Crystal & Space group & Theory & Mean electron effective mass [electron masses] \\
\hline
SmDyAl$_2$O$_6$ & P4$_2$/nmc, #137 & ML-r2SCAN & 1.0 \\